| crystal | theory | specific interface energy γ_i [J/m^2] |
|---|---|---|
| YCu2 on β-Ga2O3(100) | ML-DFT-r2SCAN | -3.53 |
| RhGe on O-terminated diamond(001) | ML-DFT-r2SCAN | -0.95 |
| ScNiGa2/AlGaSb2(001) Schottky junction | ML-DFT-r2SCAN | 0.67 |
| YIn3/ZnTe(110) Schottky junction | ML-DFT-r2SCAN | 0.06 |